# Neural-network predictions for materials that may not exist

The (10-1) surface of GaTi6N3 in P21/m was studied in ML-LDA, where its surface energy γ equals 2.1 J/m^2.